Output of a DFT surrogate.

At the ML-DFT (r2SCAN) level, an isolated P impurity in α-tantalum shows a heat of solution from its element of -0.73 eV.